# Properties predicted by machine learning for known or invented materials (not first-principles results)

We ran ML-r²SCAN+D4 on the (10-13) face of ordered YTe0.25Se0.75 [P63/mmc] and found that its workfunction is 3.1 eV.

When the (100) face of Cu8Zn3Si2As6S14 [C2] is calculated with ML-r²SCAN+rVV10, the surface formation energy is 0.6 J/m^2.

When IrBa2GeN [P4/mmm] is calculated with ML-r²SCAN+rVV10, the formation energy from the elements is -0.6 eV atom⁻¹.

We ran ML-DD-RSH-CAM on P on Se's site in GeSeS [P21/c] (remark: further charges may be stable) and found that its (0/−) level relative to the valence band maximum is 1.8 eV.

We ran ML-r²SCAN+D3 on amorphous As17Ge13Si13Se46Te11 (remark: a learned potential made the glass) and found that its predicted band gap excluding tail states is 1.6 eV.

When NbFeSbO6 [C2/c] is calculated with ML-r²SCAN+U (remark: without LO-TO splitting), the top zone-centre optical mode is 753 cm^-1.

When intermetallic MnAg4 [I4/m] is calculated with ML-r²SCAN, quasi-harmonic to first order, the direction-averaged linear expansion coefficient α_L(300 K) computed with the r2SCAN functional is 19 10⁻⁶/K.

We ran ML-r2SCAN on Ba2Sb7Au6 [P1] and found that its predicted bandgap is 0.0 eV.

We ran ML-r²SCAN+rVV10 on a learned potential's paths on magnesium vacancy diffusion in MgCaS2 (magnesium calcium sulfide) [P-4m2] (ion charge: 2, path: the easiest) and found that its migration barrier is 0.9 eV.

We ran ML-RPBE on the (110) face of Ni3As (nickel arsenide) [I-4] and found that its COOH adsorption energy (RPBE) is -0.5 eV.

We ran ML-r²SCANh on Te2Br5O [C2] and found that its low-frequency dielectric constant is 16.

When silver aluminum oxide (AgAlO2) [R-3m] is calculated with ML-r2SCAN (remark: without LO-TO splitting), the top zone-centre optical mode is 748 cm^-1.

When Bi12AuIn11O48 (bismuth gold indium oxide) [C2/m] is calculated with ML-HSE06, the predicted bandgap is 0.9 eV.

We ran ML-r²SCAN+rVV10 with HSE06 band edges on B on Se's site in RbFeSe2 [C2/c] (in the growth that favours it most) (remark: further charges may be stable) and found that its defect formation energy with E_F halfway between the VBM and CBM is 3.6 eV.

When the (10-14) surface of Sc3LaO6 [R-3] is calculated with ML-r²SCAN+rVV10, the surface formation energy is 1.2 J/m^2.

When P42/mnm TiO2(100) on P63/mmc YSF(0001) is calculated with ML-r²SCAN+rVV10 (remark: this method failed a lab check), the separation work is 1.0 J/m^2.

When a Mg_Sr center in SrMg2P2 (strontium magnesium phosphide) [P-3m1] (in the growth that favours it most) is calculated with ML-r²SCAN+rVV10 with HSE06 band edges (remark: further charges may be stable), the defect formation energy with E_F halfway between the VBM and CBM is 0.7 eV.

When the Al0.8125Ga0.1875As0.9375Sb0.0625/InAs heterojunction on AlAs(001) is calculated with ML-HSE06 with spin–orbit coupling (remark: this method failed a lab check), the CBO (InAs relative to Al0.8125Ga0.1875As0.9375Sb0.0625) is -0.9 eV.

When bilayer SnP is calculated with ML-r²SCAN+rVV10 (remark: this method failed a lab check), the interfacial work of separation is 0.36 J/m^2.

We ran ML-r²SCAN+rVV10 on amorphous Hf27.4Mg10.8Bi3.3O34.5N24 (remark: a learned potential made the glass) and found that its per-atom formation energy is -2.6 eV atom⁻¹.

We ran ML-HSE06 on O on Ni's site in MgNiO2 [P-4m2] (remark: further charges may be stable) and found that its (+/0) level relative to the valence band maximum is 0.9 eV.

We ran ML-r2SCAN on CsYMgTe3 [Cmcm] and found that its electronic part of the relative permittivity at the r²SCAN level is 5.4.

We ran ML-r²SCAN on a learned potential's paths on calcium vacancy diffusion in Ca2Hf7O16 (calcium hafnium oxide) [P-4b2] (ion charge: 2, path: the easiest) and found that its migration barrier is 1.2 eV.

We ran ML-r2SCAN on the (10-14) face of Y2NiOsO6 (yttrium nickel osmium oxide) [R-3] and found that its ionization potential is 4.6 eV.

When 1L-ZrS3 supported on Cu3Au(111) is calculated with ML-r²SCAN+rVV10, the unrelaxed interfacial cleavage energy is 1.1 J/m^2.

When Eu4Na2Cs2As2O13 [P-42m] is calculated with ML-r2SCAN, the effective mass of holes is 11 m_e.

When SrMo3WN8 [Pm] is calculated with ML-r²SCAN, quasi-harmonic to first order, the direction-averaged linear expansion coefficient α_L(300 K) computed with the r2SCAN functional is 5 10⁻⁶/K.

When the V3Ba/amorphous ZrO2 interface is calculated with ML-r2SCAN (remark: a learned potential made the glass), the work of separation with slabs frozen at the interface geometry is 2.6 J/m^2.

When the (131) face of CaLa5Sb6 (calcium lanthanum antimonide) [C2/m] is calculated with an ML model of the study of adsorption in HSE06 (starting from r²SCAN's structures), the adsorption energy E_ads of F at the HSE06 level is -1.2 eV.

We ran ML-r²SCAN+rVV10 with HSE06 band edges on 1L-HfSe2 supported on Mo(100) (remark: this method failed a lab check) and found that its n-SBH is 0.2 eV.

We ran ML-r2SCAN on the Co3Rh/amorphous HfSiO4 interface (remark: a learned potential made the glass) and found that its work of separation with slabs frozen at the interface geometry is 1.1 J/m^2.

We ran ML-r2SCAN on the dilute limit of Mn doping in tantalum metal (Ta) [Im-3m] and found that its solution energy referenced to the solute's elemental chemical potential is 0.3 eV.